CaScZnNbN₄ (I4̄)
functional: ML-r²SCAN with independent particles and HSE06's gap
Abbe number (ν_d): 15.9

MnSc₂CrO₆ (P2₁/c)
functional: ML-r²SCAN+U shifted to the HSE06 gap
Abbe number (ν_d): 17.9

CaCo₄O₇ (Pmn2₁)
functional: ML-r²SCAN shifted to the HSE06 gap
Abbe number (ν_d): 8.5

CsY(SeO₄)₂ (Pnma)
functional: ML-r²SCAN+U shifted to the HSE06 gap
Abbe number (ν_d): 54.0

RbSrCeCl₆ (P3̄1c)
functional: ML-r²SCAN+rVV10 shifted to the HSE06 gap
Abbe number (ν_d): 61.2

C₁₁H₁₀As₂O₅ (P1̄)
functional: ML-r²SCAN+rVV10 shifted to the HSE06 gap
Abbe number (ν_d): 22.4

Cs₃RbCl₈ (Ima2)
functional: ML-r²SCAN+rVV10 shifted to the HSE06 gap
Abbe number (ν_d): 14.3

K₃Li₂GaMo₄O₁₆ (I4̄2d)
functional: ML-r²SCAN shifted to the HSE06 gap
Abbe number (ν_d): 32.4

SrIn(BO₃)₂ (P2₁)
functional: ML-r²SCAN+U shifted to the HSE06 gap
Abbe number (ν_d): 10.1

C₂₄H₂₀BNa (NaTPB) (I4̄2m)
functional: ML-r²SCAN+rVV10 shifted to the HSE06 gap
Abbe number (ν_d): 23.9

Ba14Y3H3Ir2O21 (C222)
functional: ML-r²SCAN shifted to the HSE06 gap
Abbe number (ν_d): 20.3

Cs₅K₂Rb₃S₅O₂₀ (P2₁2₁2₁)
functional: ML-r²SCAN shifted to the HSE06 gap
Abbe number (ν_d): 75

MgOsF₆ (R3̄)
functional: ML-r²SCAN shifted to the HSE06 gap
Abbe number (ν_d): 33.4

Tl₄BaU₃O₁₂ (Im3̄m)
functional: ML-r²SCAN shifted to the HSE06 gap
Abbe number (ν_d): 18.5

K₄Mg₂Be₂Se₃S₃ (P4̄m2)
functional: ML-r²SCAN+rVV10 shifted to the HSE06 gap
Abbe number (ν_d): 20.6

C₁₄H₈Cl₂B₄ (P2₁)
functional: ML-r²SCAN+rVV10 shifted to the HSE06 gap
Abbe number (ν_d): 10.0

HAu(MoO₄)₂ (P2₁/c)
functional: ML-r²SCAN shifted to the HSE06 gap
Abbe number (ν_d): 14.1

C2H8Br2CuN4 (C2/c)
functional: ML-r²SCAN+rVV10 shifted to the HSE06 gap
Abbe number (ν_d): 10.6

CsRbSiTeS₂ (C2/m)
functional: ML-r²SCAN+rVV10 shifted to the HSE06 gap
Abbe number (ν_d): 15.6

C₄H₁₀CuFN₂ (C2/m)
functional: ML-r²SCAN+rVV10 shifted to the HSE06 gap
Abbe number (ν_d): 38.9

C12H16PbN12O16Rb2 (C2/m)
functional: ML-r²SCAN+rVV10 shifted to the HSE06 gap
Abbe number (ν_d): 37.9

Ba₂H₂SeI₂O (P6₃mc)
functional: ML-r²SCAN+rVV10 shifted to the HSE06 gap
Abbe number (ν_d): 23.6

RbBaYWO₆ (F4̄3m)
functional: ML-r²SCAN shifted to the HSE06 gap
Abbe number (ν_d): 24.8

RbLi₃TiTe₂Se₂O₈ (I4mm)
functional: ML-r²SCAN shifted to the HSE06 gap
Abbe number (ν_d): 18.0

KRb₂LaRhCl₉ (C2)
functional: ML-r²SCAN+rVV10 shifted to the HSE06 gap
Abbe number (ν_d): 26.7

Rb₂CaThTe₄ (P2/m)
functional: ML-r²SCAN+rVV10 shifted to the HSE06 gap
Abbe number (ν_d): 7.8

Na6AtBr5 (C2/m)
functional: ML-r²SCAN+rVV10 shifted to the HSE06 gap
Abbe number (ν_d): 29.6

LaZrSbO₆ (P3̄1c)
functional: ML-r²SCAN shifted to the HSE06 gap
Abbe number (ν_d): 42.4

KBeF3 (C2/c)
functional: ML-r²SCAN shifted to the HSE06 gap
Abbe number (ν_d): 128

Li(H₂Se)(SeH) (Cmc2₁)
functional: ML-r²SCAN+rVV10 shifted to the HSE06 gap
Abbe number (ν_d): 22.4

Cs₂SnH₂F₄ (I4/mmm)
functional: ML-r²SCAN+rVV10 shifted to the HSE06 gap
Abbe number (ν_d): 40.0

CsTlLiCl₃ (Cmcm)
functional: ML-r²SCAN+rVV10 shifted to the HSE06 gap
Abbe number (ν_d): 28.3